ML estimates for materials that may not exist (not simulated directly).

ML-r2SCAN+rVV10 run on Sn₈H₈N₄O₂S [Cc, No. 9] finished: bandgap pressure coefficient αP = -150 meV/GPa